ML estimates for materials that may not exist

Crystal, Symmetry, System, Theory, Remark, Transition level above valence band (+1/0) [eV]
thulium uranium oxide Tm₆UO₁₂, R3̄, Hᵢ, ML-HSE06, further charges may be stable; 4f levels left out, 2.47
Ba(PF₆)F, P1̄, Fᵢ, ML-HSE06, further charges may be stable, 0.95
Al2SeS2, I41md, P on S's site, ML-HSE06, further charges may be stable, 0.68
Bi₆HfO₈(VO₄)₂, C2, Hfᵢ, ML-HSE06, further charges may be stable, 3.47